Estimated by a model fitted to DFT

| compound | theory | remark | work of separation [J/m²] |
|---|---|---|---|
| Ibam Ti6Ge5(010) on R-3c LaCuO3(11-20) | ML-r2SCAN+rVV10 | - | 5.04 |
| La(001) bonded to MgAl2O4(001) (spinel type) | ML-r2SCAN+rVV10 | this method failed a lab check: a work of adhesion's change between two substrates | 0.72 |